Calculated results with some random noise added

compound; symmetry; case; method; binding energy (positive = bound) for (F_O-Zr_Al)• from F_O• + Zr_Al× [eV]
α-Al2O3; R-3c; F on O's site next to Zr on Al's site; approximate HSE06; 0.09